Machine-learning estimates, not calculations

formula & symmetry & case & method & remark & result \\
\hline
zinc-blende SiGe & - & interstitial C next to one Si atom in an interstitial position, an ordered alloy & ML-predicted HSE06 & shallow levels aren't counted & (+2/0) level measured from the valence band maximum 0.09 eV \\
rock-salt MgO & - & nitrogen in place of one oxygen atom paired with substitutional zinc on the magnesium sublattice & surrogate HSE06 & - & binding energy associated with N_O(0) + Zn_Mg(0) → N_O–Zn_Mg(0) 0.43 eV \\
β-Ga2O3 & - & complex of La at a site normally held by Ga and the Be-on-Ga substitution at nearest-neighbour separation & estimated HSE06 & - & charge-conserving binding energy for Be_Ga(-1) + La_Ga(0) → Be_Ga–La_Ga(-1) 0.4 eV \\
bulk 2H-WSe2 & - & Mg on W's site next to Ti on W's site & ML-HSE06 & shallow levels aren't counted & ε(0/-1) referenced to the valence band edge 0.17 eV \\
monoclinic HfO2 & P21/c & nearest-neighbour pair of the Be interstitial and Ba at a site normally held by Hf & estimated HSE06 & - & binding energy with the Fermi level at the host's own trapped hole's level -0.2 eV \\
diamond-cubic Ge & Fd-3m & O_i defect as a nearest neighbour of one Zn atom in place of a host Ge atom & estimated HSE06 & shallow levels aren't counted & ε(-1/-2) − E_V 0.1 eV \\
diamond cubic Si & Fd-3m & Co atom at an interstitial site next to a Ni interstitial & estimated HSE06 & - & fixed-charge binding energy for Co_i(0) + Ni_i(0) → Co_i–Ni_i(0) 0.18 eV \\
fluorite-type NiSi2 & - & Fe_Si + V_Si complex & ML-r2SCAN & - & migration enthalpy 1.86 eV \\
zinc-blende GaP & F-43m & C_Ga-Cr_i complex & estimated HSE06 & - & stabilization energy of the pair in C_Ga(+1) + Cr_i(0) → C_Ga–Cr_i(+1) 1.11 eV \\
crystalline InGaZnO4, with Ga and Zn ordered in rows & - & P in place of one Ga atom next to Sr on the Zn site & estimated HSE06 & shallow levels aren't counted & (+2/0) level measured from the valence band maximum 2.89 eV \\
bulk hexagonal BN & - & Se_N bound to a nearest-neighbour N vacancy, q = -2 & ML-HSE06 & - & long-range migration barrier 5.83 eV \\
zinc-blende GaAs & - & vacancy left by a missing Ga atom and a single Sr atom replacing Ga side by side & ML-estimated HSE06 & shallow levels aren't counted & transition level below conduction band (-1/-2) 0.76 eV \\
4H-carborundum & - & vanadium replacing Si paired with Ag replacing C & ML-DFT-HSE06 & shallow levels aren't counted & double donor level (+1/+2) below E$_c$ 2.74 eV \\
α-Al2O3 & - & lithium on the aluminum site beside carbon substituting for aluminum & ML-estimated HSE06 & - & binding energy for E_F pinned at the valence band's top 0.42 eV \\
beta-Si3N4 & - & Li_Si-Si_i pair & estimated HSE06 & shallow levels aren't counted & thermodynamic -1/-2 level above the valence band 4.43 eV \\
α-quartz SiO2 & - & nearest-neighbour pair of one C atom in an interstitial position and an empty O lattice site & ML-estimated HSE06 & - & fixed-charge binding energy (q = 0) 2.25 eV \\
rhombohedral LaAlO3 & - & Sr_La substitutional defect directly beside the Zr-on-La substitution & ML-predicted HSE06 & shallow levels aren't counted & (+2/+1) level measured from the valence band maximum 0.06 eV \\
wurtzite GaN & P63mc & Y at a site normally held by Ga immediately neighbouring a single F atom replacing N & ML-HSE06 & - & complex binding energy for total charge 0 0.8 eV \\
HfSiO4 & - & Mn in interstitial configuration in charge state +2, zircon-type & surrogate HSE06 & - & activation energy for migration 0.4 eV \\
CaF2 & Fm-3m & N atom occupying a F site next to a Ni interstitial & ML-HSE06 & shallow levels aren't counted & transition level above valence band (0/-1) 5.63 eV \\
cuprite Cu2O & - & complex of Sn on the Cu sublattice and a single N interstitial at nearest-neighbour separation & ML-HSE06 & shallow levels aren't counted & transition level above valence band (+1/0) 0.32 eV \\
sinoite (Si2N2O) & - & interstitial Li beside a vacancy on the Si site & estimated HSE06 & - & binding energy (positive if they attract) (v_Si(-1) + Li_i(+1) → v_Si–Li_i(0)) 2.69 eV \\
monoclinic ZrO2 & - & B_Zr-C_i complex & surrogate HSE06 & shallow levels aren't counted & charge transition level (-1/-3) below the conduction band minimum 1.12 eV \\
HfZrO4 & Pc & Cu interstitial carrying total charge +1, ordered ferroelectric & surrogate HSE06 & - & migration barrier 1.18 eV \\
hexagonal La2O3 & - & substitutional aluminum on the lanthanum sublattice paired with a barium atom occupying a lanthanum site & ML-HSE06 & - & binding energy for Al_La(+1) + Ba_La(0) → Al_La–Ba_La(+1) 0.66 eV \\
cubic BAs & F-43m & Al on B's site next to interstitial H & estimated HSE06 & - & fixed-charge binding energy (q = -1) 0.21 eV \\
SnO2 & P42/mnm & C(O) diffusing via V(O) carrying total charge -2, rutile & ML-estimated r2SCAN & - & hopping barrier for long-range diffusion 3.04 eV \\
bulk 2H-MoS2 & - & Ge on Mo's site next to Ti on Mo's site & ML-estimated HSE06 & - & binding energy for all-neutral constituents 0.06 eV \\
AlAs & F-43m & interstitial gallium diffusion, zinc-blende, charge +1 & ML-estimated r2SCAN & - & long-range migration barrier 1.2 eV \\
SrTiO3 & - & F on the O site paired with a O vacancy in the +1 charge state, tetragonal & surrogate HSE06 & - & migration barrier 1.88 eV \\
Ag & Fm-3m & F_i, fcc & ML-predicted r2SCAN & - & migration energy 0.33 eV \\
2H-AlN & - & nearest-neighbour pair of Nb substituting for Al and Zr at a site normally held by Al & estimated HSE06 & - & binding energy associated with Nb_Al(0) + Zr_Al(+1) → Nb_Al–Zr_Al(+1) 0.56 eV \\